Estimated by a model fitted to DFT

- sinoite (Si2N2O), B_Si-Ga_O complex: ML-predicted HSE06 binding energy (positive if they attract) (between neutral defects) 3.75 eV
- HfZrO4 (Pc), nearest-neighbor pair of interstitial C and B replacing a Hf atom, an ordered alloy: estimated HSE06 binding energy (positive if they attract) (B_Hf(-1) + C_i(+4) → B_Hf–C_i(+3)) 3.47 eV
- 3C-SiC, Cl substituting for C next to substitutional B on the Si site: ML-estimated HSE06 defect-pair binding energy for B_Si(-1) + Cl_C(+1) → B_Si–Cl_C(0) 2.2 eV
- alpha-quartz GeO2 (P3121), As occupying one O site directly beside one Lu atom in place of a host Ge atom: estimated HSE06 binding energy (positive if they attract) (As_O(0) + Lu_Ge(-1) → As_O–Lu_Ge(-1)) 0.5 eV
- zinc-blende GaAs, La substituting for Ga next to an O atom occupying an As site: ML-estimated HSE06 binding energy (positive if they attract) (La_Ga(0) + O_As(-1) → La_Ga–O_As(-1)) 1.24 eV
- zinc-blende AlAs, nearest-neighbor pair of a vacancy on the arsenic site and sodium replacing an aluminum atom: ML-predicted HSE06 Fermi-level-dependent binding energy at mid-gap 1.98 eV
- monoclinic HfO2 (P21/c), nearest-neighbor pair of an extra, interstitial Ni atom and an In atom occupying a Hf site: ML-estimated HSE06 binding energy for E_F pinned at the host's own trapped hole's level 0.42 eV
- bixbyite In2O3, As_In-Ti_In complex: ML-HSE06 binding energy (positive if they attract) (As_In(+2) + Ti_In(+1) → As_In–Ti_In(+3)) -0.34 eV